Values estimated by a neural network for known or invented materials (not first-principles results)

ML-DFT (r2SCAN) run on cubic ScPtAuIn (F-43m) finished: reflectance (633 nm) = 68.4 %
ML-DFT (r2SCAN) run on monoclinic Ca4Ge4Pt3Rh (P2/m) finished: reflectance (550 nm) = 49.1 %